C9H5N3 [P21/c], v_N center / ML-HSE06 (remark: further charges may be stable) / E(0/−) - E_VBM: 2.30 eV
Ba6La2O18W3 [R-3] / ML-r²SCAN / estimated bandgap: 3.49 eV
amorphous ZnO-La2O3 (molar ratio 95.3:4.7) / ML-r2SCAN+rVV10 (remark: a learned potential made the glass) / formation energy E_f: -1.76 eV atom⁻¹
Ag (001)/Si-terminated CoSi (111) (FeSi structure) stack / ML-r2SCAN+rVV10 (remark: this method failed a lab check) / W_sep: 2.29 J/m²